According to ML-r2SCAN+rVV10, Sr (001) in contact with rock salt-structured TiC (001) (remark: this method failed a lab check) has an interfacial work of separation of 1.25 J/m². According to ML-r2SCAN+rVV10, bilayer InO(OH) (remark: this method failed a lab check) has a work of adhesion of 0.686 J/m². At the ML-r²SCAN level, the (0 1 0) face of MnY₂C₂ in No. 62 shows a WF of 3.28 eV. According to ML-HSE06, a germanium atom occupying an aluminum lattice site in AlLa₃O₆ in No. 36 (remark: further charges may be stable) has a trap level Et − Ev (+1/0) of 4.43 eV. According to ML-r2SCAN+rVV10, amorphous S-As-Sb (28 at.% As and 10 at.% Sb, balance S) (remark: a learned potential made the glass) has a modulus of elasticity of 15.4 GPa. According to ML-r²SCAN, a neutral missing silicon atom in Ir₇Si₁₇ in No. 225 (Si-rich chemical potentials) has a formation energy of 0.92 eV. According to ML-HSE06 on a learned potential's paths, Co migration by the vacancy mechanism in CoNi2 in Pnma (path: the easiest) has a diffusion barrier of 1.15 eV. At the ML-r2SCAN with HSE06 band edges level, the sodium interstitial in trisilicon tetranitride (Si₃N₄) in No. 227 (growth conditions giving the lowest defect formation energy) (remark: further charges may be stable) shows a midgap formation energy of 7.04 eV. According to ML-r²SCAN, a-HfO₂ with a LaNi overlayer, interfacial oxygen 2 nm⁻² (remark: a learned potential made the glass; this method failed a lab check) has a gate electrode EWF of 3.36 eV. At the ML-HSEsol level, AlGaIr in No. 151 shows an E_f of -0.71 eV atom⁻¹. At the ML-r²SCAN level, the (1 0 0) face of Mg₅Sb₉ in No. 51 shows a WF of 4.44 eV. According to ML-PBEsol with spin–orbit coupling, Ti₂La₂Ca₄BS₇ in No. 119 has an electron-phonon resistivity at 300 K of 69 μΩ-cm. At the ML-r2SCAN+rVV10 level, amorphous Ta68Si20Nb12 oxide (remark: a learned potential made the glass) shows a mass density (ρ) of 6.03 g/cm^3. According to ML-r2SCAN+rVV10 with HSE06 band edges, cubic Al (111) on a rhombohedral LiTaO₃ (11-20) substrate (remark: this method failed a lab check) has a Schottky barrier Φn of 0.56 eV. According to ML-r2SCAN+rVV10 with HSE06 band edges, cubic Na₂Se (111) on orthorhombic Sb₂Se₃ (100), lattice match 2 has a valence band lineup (film measured from the substrate) of 0.21 eV. At the ML-HSE06 level, an oxygen-on-bromine antisite defect in samarium oxide bromide (SmOBr) in No. 129 (remark: further charges may be stable; 4f levels left out) shows a trap level Et − Ev (0/-1) of 2.09 eV. According to ML-r2SCAN with HSE06's shift, amorphous In-Se-Sn-Sb (29 at.% Se, 26 at.% Sn and 16 at.% Sb, balance In) (remark: a learned potential made the glass; this method failed a lab check) has an estimated optical band gap Eg from the Tauc plot of 0.27 eV. According to ML-r²SCAN, ZrCa₂BaO₅ in No. 71 has a conduction-band effective mass of 0.77 m0. According to ML-r²SCAN, a-HfSiO₄ with an AgY overlayer (remark: a learned potential made the glass) has a work of adhesion Wad for rigid separation of 2.41 J/m². At the ML-r²SCAN level, Ba3BiSnO4 in P42/mcm shows a plasma frequency of 2.79 eV. According to ML-r2SCAN+rVV10, the (0 0 1) face of Cu₁₀Rb₆K₉I₁₄Cl₂₁ in No. 1 (from the bulk band edges) has an ionisation energy of 5.99 eV. According to ML-r²SCAN, Hf₂B₂C in No. 166 has a plasma frequency of 4.70 eV. At the ML-r2SCAN+rVV10 level, amorphous aluminum strontium silicon oxide (Sr/(Al+Sr+Si) = 0.37, Si/(Al+Sr+Si) = 0.04) (remark: a learned potential made the glass) shows a mass density (ρ) of 3.56 g/cm^3. At the ML-r²SCAN level, the (11-21) face of C₃O in No. 193 shows a WF of 4.98 eV. At the ML-r2SCAN and r2SCAN+rVV10 level, SiNiPo6Bi10S12 in P-1 shows a clamped-ion dielectric permittivity ε(∞) of 16.6. According to ML-r2SCAN+rVV10, Fe (110) in contact with CrB-structured YSi (111) (remark: this method failed a lab check) has an interfacial work of separation of 3.11 J/m². According to ML-r2SCAN, without spin-orbit coupling, over all directions, PdSr₃O₅ in No. 140 has a conduction-band effective mass of 7.3 m0. According to ML-r2SCAN+rVV10, amorphous Zr42La38Nb20 oxide (remark: a learned potential made the glass) has a modulus of elasticity of 100 GPa. According to ML-r²SCAN, the (111) surface of Ca2Ta(PO4)3 in Fddd (from the bulk band edges) has an ionisation energy of 7.78 eV. According to ML-r2SCAN+rVV10 with HSE06 band edges, cubic BaF₂ (111) on TiO₂ (101) (I4₁/amd), lattice match 2 has a valence band lineup (film measured from the substrate) of -2.04 eV. At the ML-r2SCAN with HSE06 band edges level, the Ge (111)/ZrAl₃ interface (remark: this method failed a lab check) shows a Schottky barrier Φn of 0.51 eV. At the ML-r2SCAN+rVV10 with HSE06 band edges level, 1L-α-In₂Se₃ (octahedral In down)/Mo (110) (remark: this method failed a lab check) shows a Schottky barrier Φn of 0.19 eV.